Machine-learning estimates, not calculations

When a defect pair of Mg incorporated on the Si sublattice and C at an interstitial site in α-quartz SiO<sub>2</sub> is calculated with estimated HSE06 (remark: shallow levels aren't counted), the double acceptor level (2-/-) above E<sub>v</sub> is 6.21 eV.

We ran ML-predicted HSE06 on a defect pair of P incorporated on the As sublattice and Na at an interstitial site in zinc-blende GaAs and found that its association energy (positive means attraction) for neutral defects is -0.04 eV.

We ran ML-r2SCAN on interstitial W (W<sub>i</sub>) diffusion in monoclinic HfO<sub>2</sub> in P2<sub>1</sub>/c, monoclinic (q = +1) and found that its migration barrier is 2.97 eV.

When a defect pair of Ga on the O site and P incorporated on the O sublattice in β-Ga<sub>2</sub>O<sub>3</sub> is calculated with ML-estimated HSE06, the association energy (positive means attraction) for Ga<sub>O</sub><sup>×</sup> + P<sub>O</sub>′ -> (Ga<sub>O</sub>–P<sub>O</sub>)′ is 1.24 eV.

We ran surrogate HSE06 on a defect pair of a missing Ga atom and O at an interstitial site in wurtzite GaN in P6<sub>3</sub>mc, hexagonal and found that its association energy (positive means attraction) for neutral defects is 2.42 eV.

When a defect pair of C incorporated on the Al sublattice and Cu at an interstitial site in α-Al<sub>2</sub>O<sub>3</sub> in R-3c, rhombohedral is calculated with estimated HSE06, the association energy (positive means attraction) for neutral defects is 5.49 eV.

We ran ML-estimated HSE06 on a defect pair of Br incorporated on the C sublattice and La incorporated on the Si sublattice in 4H-SiC (remark: shallow levels aren't counted) and found that its donor level (0/+) above E<sub>v</sub> is 2.36 eV.

When As on N's site next to Hf on Al's site in wurtzite AlN in P63mc is calculated with surrogate HSE06, the association energy (positive means attraction) for Fermi energy at the valence band edge is -1.02 eV.

When interstitial Ru (Ru<sub>i</sub>) diffusion in wurtzite ZnO in P6<sub>3</sub>mc, hexagonal (q = 0) is calculated with ML-predicted r2SCAN, the migration barrier is 1.19 eV.

We ran ML-predicted HSE06 on a defect pair of Sr incorporated on the La sublattice and Zn incorporated on the La sublattice in hexagonal La<sub>2</sub>O<sub>3</sub> in P-3m1, trigonal (remark: shallow levels aren't counted) and found that its acceptor level (-/0) above E<sub>v</sub> is 1 eV.

When a defect pair of Y incorporated on the In sublattice and F at an interstitial site in bixbyite In<sub>2</sub>O<sub>3</sub> is calculated with ML-HSE06, the association energy (positive means attraction) for Y<sub>In</sub><sup>×</sup> + F<sub>i</sub><sup>•</sup> -> (Y<sub>In</sub>–F<sub>i</sub>)<sup>•</sup> is 0.4 eV.

When Pd on Si's site next to interstitial Cl in diamond cubic Si in Fd-3m is calculated with ML-HSE06, the association energy (positive means attraction) for Pd<sub>Si</sub><sup>×</sup> + Cl<sub>i</sub><sup>•</sup> -> (Pd<sub>Si</sub>–Cl<sub>i</sub>)<sup>•</sup> is 0.98 eV.